Surrogate-model predictions

We ran surrogate HSE06 on the Al monovacancy adjacent to one Cd atom in place of a host Al atom in θ-Al2O3 (remark: shallow levels aren't counted) and found that its depth of the -3/-4 level below the CBM is 3.54 eV.
When interstitial vanadium paired with a substitutional lithium impurity at the hafnium site in monoclinic hafnium(IV) oxide (P2₁/c, No. 14) is calculated with ML-HSE (remark: shallow levels aren't counted), the (0/2+) thermodynamic transition level below the conduction band edge is 4.65 eV.
When the Na_i-O_i complex in α-quartz SiO2 is calculated with surrogate HSE06 (remark: shallow levels aren't counted), the CBM-referenced depth of ε(+1/0) is 5.02 eV.
We ran ML-HSE06 on a cobalt atom at an interstitial site paired with a copper atom at an interstitial site in diamond cubic Si (Fd-3m) (remark: shallow levels aren't counted) and found that its depth of the +1/0 level below the CBM is 0.4 eV.